Machine-learning estimates.

Calculations on BaSrTi₂O₆(110) (I4mm) [perovskite (100)] covered by KF(100) (Fm3̄m) with ML-r2SCAN+rVV10 (remark: this method failed a lab check) yield a work of separation of 1.55 J m-2.
With ML-r2SCAN+rVV10, we obtain for CaAgAs(101̄0) (P6̄2m) covered by CaS(100) (Fm3̄m) (remark: this method failed a lab check) a work of separation of 0.90 J m-2.
Calculations on Ru₂Si(010) (Pnma) covered by Tl(101̄1) (P6₃/mmc) with ML-r2SCAN+rVV10 (remark: this method failed a lab check) yield a work of separation of 2.01 J m-2.
With ML-r2SCAN+rVV10, we obtain for CuInSe₂(101) (I4̄2d) covered by Ti₃Al(101̄0) (P6₃/mmc), fit 2 (remark: this method failed a lab check) a work of separation of 2.58 J m-2.